Compound, Symmetry, Theory, Unscreened plasma frequency [eV]
ScGd2Fe, P6322, ML-r²SCAN, 1.82
SrLaMg2Sn12, Cmcm, ML-r²SCAN, 4.32
La4MnNb3Ge8Pd8, I4/mmm, ML-r²SCAN, 2.45
BaSrAg10, Pmmm, ML-r²SCAN, 5.18